These calculated values have been blurred a little, so none is exact

approximate HSE06 run on low quartz (SiO2), single N atom replacing O and Li at an interstitial site on neighbouring sites finished: binding energy with the Fermi level at the valence band's top = -1.22 eV